Hf2Sc2O7/GaAs stack
functional: ML-r2SCAN with hybrid band edges
remark: a learned potential made the glass; this method failed a lab check
conduction band offset of Hf2Sc2O7 with respect to GaAs: 2.07 eV

amorphous Ti0.8Mg0.2O1.8 on Ge
functional: ML-r2SCAN with hybrid band edges
remark: a learned potential made the glass; this method failed a lab check
conduction band offset of Ti0.8Mg0.2O1.8 with respect to Ge: 1.32 eV

Ac0.7Si0.3O1.41N0.16/GaN stack
functional: ML-r2SCAN with hybrid band edges
remark: a learned potential made the glass; this method failed a lab check
conduction band offset of Ac0.7Si0.3O1.41N0.16 with respect to GaN: 1.87 eV

Nb0.6Ti0.4O2.3/4H-SiC stack
functional: ML-r2SCAN with hybrid band edges
remark: a learned potential made the glass; this method failed a lab check
conduction band offset of Nb0.6Ti0.4O2.3 with respect to 4H-SiC: -0.24 eV

Ti0.9Ta0.1Se1.49N0.37/GaN stack
functional: ML-r2SCAN with hybrid band edges
remark: a learned potential made the glass; this method failed a lab check
conduction band offset of Ti0.9Ta0.1Se1.49N0.37 with respect to GaN: 0.54 eV

Hf0.8Ho0.2O1.63N0.18/4H-SiC stack
functional: ML-r2SCAN with hybrid band edges
remark: a learned potential made the glass; this method failed a lab check; 4f levels left out
conduction band offset of Hf0.8Ho0.2O1.63N0.18 with respect to 4H-SiC: 0.53 eV

Al0.5Ti0.5O1.27N0.32/Si3Ge stack
functional: ML-r2SCAN with hybrid band edges
remark: a learned potential made the glass; this method failed a lab check
conduction band offset of Al0.5Ti0.5O1.27N0.32 with respect to Si3Ge: 0.46 eV

Al0.8Hf0.2O1.37N0.15/monolayer MoS2 stack
functional: ML-r2SCAN with hybrid band edges
remark: a learned potential made the glass; this method failed a lab check
conduction band offset of Al0.8Hf0.2O1.37N0.15 with respect to MoS2: 2.23 eV

amorphous Si0.9Zn0.1O1.9 on GaSb
functional: ML-r2SCAN with hybrid band edges
remark: a learned potential made the glass; this method failed a lab check
conduction band offset of Si0.9Zn0.1O1.9 with respect to GaSb: 3.37 eV

B0.5La0.5O0.91N0.39/monolayer WS2 stack
functional: ML-r2SCAN with hybrid band edges
remark: a learned potential made the glass; this method failed a lab check
conduction band offset of B0.5La0.5O0.91N0.39 with respect to WS2: 2.85 eV

Hf0.9Ca0.1O1.9/GaN stack
functional: ML-r2SCAN with hybrid band edges
remark: a learned potential made the glass; this method failed a lab check
conduction band offset of Hf0.9Ca0.1O1.9 with respect to GaN: 1.93 eV

La0.6Nd0.4O1.09N0.27/GaN stack
functional: ML-r2SCAN with hybrid band edges
remark: a learned potential made the glass; this method failed a lab check; 4f levels left out
conduction band offset of La0.6Nd0.4O1.09N0.27 with respect to GaN: 0.79 eV

Mg2Nb2O7/Ga2AsSb stack
functional: ML-r2SCAN with hybrid band edges
remark: a learned potential made the glass; this method failed a lab check
conduction band offset of Mg2Nb2O7 with respect to Ga2AsSb: 1.57 eV

Si0.6La0.4O1.8/InAs stack
functional: ML-r2SCAN with hybrid band edges
remark: a learned potential made the glass; this method failed a lab check
conduction band offset of Si0.6La0.4O1.8 with respect to InAs: 4.32 eV

Al0.7B0.3O0.91N0.39/monolayer MoTe2 stack
functional: ML-r2SCAN with hybrid band edges
remark: a learned potential made the glass; this method failed a lab check
conduction band offset of Al0.7B0.3O0.91N0.39 with respect to MoTe2: 1.74 eV

La0.8Ga0.2O1.5/monolayer WS2 stack
functional: ML-r2SCAN with hybrid band edges
remark: a learned potential made the glass; this method failed a lab check
conduction band offset of La0.8Ga0.2O1.5 with respect to WS2: 3.23 eV